At the ML-r2SCAN meta-GGA level, Ba1 Be2 O4 Zn1 in P-62c (temperature: 300) shows a mean lattice thermal conductivity with one isotope of each element at 300 K by the Boltzmann equation in r2SCAN of 6.6 W/(m K).
According to ML-r2SCAN meta-GGA, Au1 Rb1 S2 Zn1 in Cmme (temperature: 300) has a mean lattice thermal conductivity with one isotope of each element at 300 K by the Boltzmann equation in r2SCAN of 0.83 W/(m K).
According to ML-r2SCAN meta-GGA, O1 Se1 Zn2 in Pmmn has a mean lattice thermal conductivity with one isotope of each element at 300 K by the Boltzmann equation in r2SCAN of 3.6 W/(m K).
At the ML-r²SCAN+rVV10 level, Mg7 Ru1 S7 Sb2 in P43 shows a mean lattice thermal conductivity with one isotope of each element at 300 K by the Boltzmann equation in r2SCAN of 4.5 W/(m K).
According to ML-r2SCAN meta-GGA, Al1 B6 O18 Ra6 Sc1 in R-3 (at a temperature of 300 K) has an isotopically pure lattice thermal conductivity of 2.11 W/(m K).
According to ML-r2SCAN meta-GGA, I1 K7 O16 Sr2 Zr4 in R3 has a mean lattice thermal conductivity with one isotope of each element at 300 K by the Boltzmann equation in r2SCAN of 1.49 W/(m K).
At the ML-r2SCAN meta-GGA level, Ir1 O3 Sc1 in R-3 (at a temperature of 300 K) shows an isotopically pure lattice thermal conductivity of 16.4 W/(m K).
At the ML-r2SCAN meta-GGA level, Mo1 N4 Sr3 in C2/c (temperature: 300) shows a mean lattice thermal conductivity with one isotope of each element at 300 K by the Boltzmann equation in r2SCAN of 1.75 W/(m K).
At the ML-r2SCAN meta-GGA level, Al1 Hg1 Si7 Te12 in P1 (temperature: 300) shows a mean lattice thermal conductivity with one isotope of each element at 300 K by the Boltzmann equation in r2SCAN of 0.49 W/(m K).
At the ML-r2SCAN meta-GGA level, Ba4SrF10 in I4/m (at 300 K) shows an isotopically pure lattice thermal conductivity of 4.2 W/(m K).
At the ML-r²SCAN+rVV10 level, Ca4As2Se in Fd-3m (at 300 K) shows an isotopically pure lattice thermal conductivity of 4.0 W/(m K).
At the ML-r2SCAN meta-GGA level, Ge1 O1 Sm1 in R-3m shows a mean lattice thermal conductivity with one isotope of each element at 300 K by the Boltzmann equation in r2SCAN of 10.8 W/(m K).